Within ML-r2SCAN, NiPtBe2 in Fm-3m is found to have a predicted electronic band gap of 0.0 eV.

the Rb2Be3CdHg2S7(10-1) surface in P1 was studied in ML-r2SCAN, where its E_vac − E_VBM equals 5.2 eV.

Within ML-r2SCAN+rVV10 with HSE06 band edges, a nitrogen dopant on a silver site in monoclinic RbAg3S2 in C2/m (remark: further charges may be stable) is found to have a (0/-) level relative to the valence band maximum of 1.1 eV.

Cu2HgSnTe3Se in Cm was studied in ML-r2SCAN+rVV10, where its B0 equals 53 GPa.

Within ML-r2SCAN, Ti10VBi5 in I422 is found to have a B0 of 103 GPa.

AlCuH2BrCl2 in P-1 was studied in ML-r2SCAN+rVV10, where its electron effective mass m* equals 4 m_e.

Within ML-r2SCAN+rVV10, Si0.76La0.24O0.24N1.09 glass (remark: a learned potential made the glass) is found to have an energy of formation ΔEf of -1.6 eV atom⁻¹.

Within ML-r2SCAN+rVV10, bilayer InPS4 (remark: this method failed a lab check) is found to have a work of adhesion of 0.24 J m-2.

Within ML-r2SCAN, ZrTe3 in contact with GaN(000-1) is found to have an interface energy E_int of 1.1 J m-2.

the SnSb2F12(001) surface in P-1 (from the bulk band edges) was studied in ML-HSE06, where its E_vac − E_VBM equals 9.7 eV.

V_N⁰ in Sr4SiN4 in C2/c (nitrogen chemical potential at its upper limit) was studied in ML-r2SCAN, where its ΔEf equals 2.4 eV.

Within ML-r2SCAN, SiO2–MgO–Al2O3 glass (56.8 mol% SiO2, 29.5 mol% MgO, 13.6 mol% Al2O3) (remark: a learned potential made the glass) is found to have a static k value of 6.3.